Estimated by a model fitted to DFT

{"formula": "sapphire (Al2O3)", "case": "La on the Al site adjacent to Fe on the Al site", "xc": "ML-HSE06", "remark": "shallow levels aren't counted", "(-/2-) defect level above the top of the valence band [eV]": 7.37}
{"formula": "bixbyite Y2O3", "case": "Sn on the Y site adjacent to Si on the O site", "xc": "estimated HSE06", "remark": "shallow levels aren't counted", "(5+/3+) defect level above the top of the valence band [eV]": 2.09}